Rough figures, taken from calculations and perturbed at random

monoclinic HfO2 (P21/c), Sc on Hf's site next to Si on Hf's site
functional: approximate HSE06
ε(-1/-2) referenced to the valence band edge: 4.69 eV